Machine-learning estimates, not calculations

Within ML-r2SCAN+rVV10, the Ni2In3(0001)/c-BN(110) interface (remark: this method failed a lab check: work of separation) is found to have a W_sep of 0.9 J m-2.
P42/mnm TaO2(110) on Fm-3m ScAs(100) was studied in ML-r2SCAN+rVV10, where its W_sep equals 1.1 J m-2.
the PtGe(001)/CoAsS(010) interface was studied in ML-r2SCAN+rVV10 (remark: this method failed a lab check: work of separation), where its W_sep equals 1.5 J m-2.
the LiCl(001) (rock salt structure)/Tl(0001) interface was studied in ML-r2SCAN+rVV10 (remark: this method failed a lab check: a work of adhesion's change between two substrates), where its W_sep equals 0.3 J m-2.
the Sn(100)/V3S(110) interface was studied in ML-r2SCAN+rVV10, where its W_sep equals 1.9 J m-2.
the TiC(110) (rock salt structure)/Ni(111) interface was studied in ML-r2SCAN+rVV10 (remark: this method has passed no lab check, and failed one on pairs that react), where its W_sep equals 4.8 J m-2.
Within ML-r2SCAN+rVV10, the hexagonal Co(10-10)/Ru5Si3(100) interface is found to have a W_sep of 4.5 J m-2.
Within ML-r2SCAN+rVV10, the HgIn(10-14)/Ba2ZnO3(001) interface (remark: this method failed a lab check: work of separation) is found to have a W_sep of 0.9 J m-2.
Within ML-r2SCAN+rVV10, the ZrRu(111)/BaCu2S2(001) interface (remark: this method failed a lab check: work of separation) is found to have a W_sep of 3.5 J m-2.
Within ML-r2SCAN+rVV10, the FeCo(110)/FeAl6(001) interface is found to have a W_sep of 4.1 J m-2.
Cmce CoGe2(110) on Pa-3 PdAs2(110) was studied in ML-r2SCAN+rVV10, where its W_sep equals 2.5 J m-2.
Within ML-r2SCAN+rVV10, I4/mmm NbPd3(101) on P4/mmm FePt(001) is found to have a W_sep of 5.1 J m-2.